These calculated values have been blurred a little, so none is exact.

[approximate HSE06 + SOC] The electron barrier from the first layer into the second for Si0.9375Ge0.0625/Si0.75Ge0.25 on Si(001) is -0.13 eV.
The approximate r2SCAN+rVV10 prediction for the unrelaxed work of separation of monolayer PdS2 on In(101) is 0.55 J/m².
As for the interface of CdS0.875Se0.125 with MgSe, pseudomorphic on InP(001), the electron barrier from the first layer into the second with approximate HSE06 + SOC comes out at about 1.2 eV.
Within the approximate r2SCAN+rVV10 approximation, the unrelaxed work of separation for the ZrS2 monolayer/Sn(100) interface takes the value 0.7 J/m².
The approximate DFT-r2SCAN prediction for the segregation energy (from the interior of Si0.25Ge0.75) of zinc replacing germanium or silicon at the interface between the Ge layer and the Si0.25Ge0.75(001) substrate (sheet concentration of 0.79×10¹⁴ atoms/cm²) (remark: the alloy is an ordered stand-in) is -0.19 eV.
Here the transition level below conduction band (0/-1) for a pair made of Ca substituting for Al and Ca substituting for Al in corundum (Al2O3) is given by approximate DFT-HSE06 as about 6.9 eV.
If approximate r2SCAN+rVV10 with HSE06 band edges is used for WTeS/ZrS2 bilayer (remark: this method failed a lab check: barrier for holes), the resulting hole barrier from the lower sheet into the upper is -0.58 eV.
Our approximate r2SCAN (Ansatz, unrelaxed, k points: 2) estimate of the shift of the electron barrier for B substituting for Si in plane 3 (site 2, 4 Si neighbors) at the a-Ti0.50Si0.50/Si interface, sample 26 is about 0.27 eV.
With exchange and correlation described by approximate DFT-HSE06, the binding energy (positive if they attract) (As_Si(+1) + v_Ge(-2) → As_Si–v_Ge(-1)) for a pair made of As substituting for Si and a missing Ge atom in zinc-blende GeSi (ordered alloy phase) (remark: As_Si–v_Ge(-1) can rearrange into a lower defect; v_Ge(-2) can rearrange into a lower defect) is 1.6 eV.
The predicted energy relative to the main interface site (in place of As, in the interior of GaAs) for P_As at the Al0.5Ga0.5As/GaAs(001) interface (sheet concentration of 1.56×10¹⁴ atoms/cm²), using approximate DFT-r2SCAN, is 0.1 eV.
The value we adopt for the approximate DFT-r2SCAN energy relative to the main interface site (in place of Ga, in the interior of In0.25Ga0.75As) of Mn substituting for Ga or In at the In0.25Ga0.75As/GaAs(001) interface (sheet concentration of 1.56×10¹⁴ atoms/cm²) is about 0.03 eV.
Approximate DFT-r2SCAN puts the migration barrier (in all three dimensions) for Ru diffusing interstitially in CdTe (No. 216, zinc-blende, 2+ charge state, unpaired electrons: 4) (remark: The search reached its limit of time before it had tried every likely hop, so a lower path is likelier than usual) at 0.8 eV.
The approximate LDA (Quantum ESPRESSO, on a learned potential's structure, mesh ang: 32) prediction for the segregation energy per defect of a Σ3(112) grain boundary in Mo with S for its roomy atom is about -0.98 eV.
